Properties predicted by machine learning (not first-principles results):

## crystalline NiRu on amorphous ZrO2 with 7 O/nm² between them
ML-r2SCAN meta-GGA results
remark: a learned potential made the glass; this method failed a lab check
effective metal work function: 5.43 eV

## ThNiPb (space group P63mc)
ML-r2SCAN meta-GGA results
remark: without LO-TO splitting
highest-frequency Γ mode without LO–TO splitting: 163 cm^-1

## Mn₈SiPb₃W₄ (space group Cm)
ML-r2SCAN meta-GGA results
compression modulus: 89 GPa

## La7Zn2In8Cu5 (space group Pmmn)
ML-r2SCAN, quasi-harmonic to first order results
mean linear thermal expansion coefficient at 300 K from r2SCAN: 14.7 ppm/°C

## manganese disulfide (MnS₂) (space group P2₁/c), substitutional chlorine impurity at the sulfur site
ML-HSE06 hybrid DFT results
remark: further charges may be stable
trap level E_t − E_v (0/-): 1.11 eV

## Nb12Sn4N15 (space group P4/mmm), neutral N vacancy, N-rich
ML-r2SCAN meta-GGA results
defect formation energy: 0.75 eV

## ZrRh₃/Si(111), with As segregation
ML-r2SCAN with HSE06 band edges results
remark: this method failed a lab check
n-type Schottky barrier: 0.54 eV

## Li2Zr6Pt3RhN2 (space group Fd-3m)
ML-r2SCAN meta-GGA results
estimated bandgap energy: 0.00 eV